According to ML-r2SCAN, Mg5 O3 [Immm] has a vibrational free energy (1000 K) of -207 meV/atom.